Surrogate-model predictions

We ran ML-predicted HSE on S on P's site next to Sr on Ga's site in zinc-blende GaP [F-43m] and found that its E_bind (positive if bound) for p-type limit, E_F = E_v is 0.52 eV.

We ran estimated r²SCAN on migration of the He interstitial in Ir (iridium) and found that its migration barrier is 0.26 eV.

When Mn on Ga's site next to S on N's site in wurtzite GaN [P63mc] is calculated with ML-estimated HSE, the E_bind (positive if bound) for neutral pair from neutral constituents is 2.45 eV.

When the S_C–Sb_C complex in 4H-carborundum is calculated with estimated HSE, the E_bind (positive if bound) for S_C^{×} + Sb_C^{•} + e⁻ -> (S_C-Sb_C)^{×} is 0.07 eV.

We ran surrogate r²SCAN on Mg migration by the vacancy mechanism in TiSi2 [Fddd] (C54, on Ti's site, paired with a vacancy of Ti) and found that its migration barrier is 3.87 eV.

When Mg on Ca's site next to O on F's site in CaF2 [Fm-3m] is calculated with ML-estimated HSE, the E_bind (positive if bound) for Mg_Ca^{×} + O_F^{••} -> (Mg_Ca-O_F)^{••} is 0.57 eV.

When interstitial Co next to interstitial Li in rhombohedral LaAlO3 [R-3c] is calculated with estimated HSE, the E_bind (positive if bound) for Co_i^{•} + Li_i^{•} -> (Co_i-Li_i)^{••} is 0.03 eV.

We ran ML-HSE on the Al_Sc–Nb_Sc complex in cubic scandium(III) oxide [Ia-3, cubic] (remark: shallow levels aren't counted) and found that its (2-/-) double acceptor level above the valence band is 5.53 eV.

We ran surrogate HSE on the Be_Si–Nb_Si complex in α-quartz silicon(IV) oxide [P3221, trigonal] (remark: shallow levels aren't counted) and found that its (2-/-) double acceptor level below the conduction band is 0.97 eV.

When a complex of Y on a lattice site and a vanadium interstitial in Ge (germanium) is calculated with ML-HSE (remark: shallow levels aren't counted), the (0/+) donor level above the valence band is 0.53 eV.

When Re migration by the vacancy mechanism in SnO2 [P42/mnm] (rutile, on Sn's site, paired with a vacancy of Sn, charge -1) is calculated with estimated r²SCAN, the migration barrier is 3.52 eV.

We ran ML-predicted HSE on interstitial N next to interstitial Ni in zinc-blende CdTe [F-43m] and found that its E_bind (positive if bound) for N_i^{×} + Ni_i^{×} -> (N_i-Ni_i)^{×} is 0.65 eV.

When C on O's site next to S on O's site in HfSiO4 [I41/amd] is calculated with surrogate HSE (remark: shallow levels aren't counted), the (2-/0) transition level above the valence band is 4.14 eV.

When the F_O–Zn_i complex in ZnO (zinc monoxide) is calculated with surrogate HSE, the E_bind (positive if bound) for n-type limit, E_F = E_c is -0.36 eV.

When the C_O–H_i complex in C-type yttrium(III) oxide is calculated with ML-predicted HSE, the E_bind (positive if bound) for C_O′′ + H_i′ -> (C_O-H_i)′′′ is -0.44 eV.

We ran surrogate HSE on the Al_La–C_i complex in hexagonal lanthanum(III) oxide (remark: shallow levels aren't counted) and found that its (2-/0) transition level above the valence band is 3.71 eV.

We ran ML-predicted HSE on the Al_Ge–F_Si complex in zinc-blende SiGe [F-43m, cubic] (an ordered alloy) and found that its E_bind (positive if bound) for Al_Ge′ + F_Si^{×} -> (Al_Ge-F_Si)′ is 1.17 eV.

When migration of the Co interstitial in monoclinic zirconium oxide [P21/c, monoclinic] (charge state +1) is calculated with ML-r²SCAN, the migration barrier is 2.85 eV.

We ran estimated HSE on Hf on Ti's site next to Ta on Ti's site in anatase TiO2 [I41/amd] and found that its E_bind (positive if bound) for E_F = E_v + E_g/2 is -0.05 eV.

When the v_Ti–K_i complex in antiferrodistortive strontium titanium oxide is calculated with surrogate HSE, the E_bind (positive if bound) for neutral pair from neutral constituents is 3.09 eV.

When Nb migration by the interstitial mechanism in BN [F-43m] (zinc-blende, charge +3) is calculated with estimated r²SCAN, the migration barrier is 2.77 eV.

When the O_N–Cl_i complex in AlN (aluminium nitride) is calculated with ML-estimated HSE, the E_bind (positive if bound) for O_N^{•} + Cl_i^{•} -> (O_N-Cl_i)^{••} is -0.46 eV.

We ran estimated HSE on the C_Te–Ge_Zn complex in ZnTe (zinc telluride) (remark: shallow levels aren't counted) and found that its (2-/0) transition level below the conduction band is 0.7 eV.

We ran ML-predicted HSE on the La_Hf–Cr_i complex in HfZrO4 (hafnium zirconate) [Pc, monoclinic] (an ordered alloy) and found that its E_bind (positive if bound) for La_Hf′ + Cr_i^{×} -> (La_Hf-Cr_i)′ is 0.33 eV.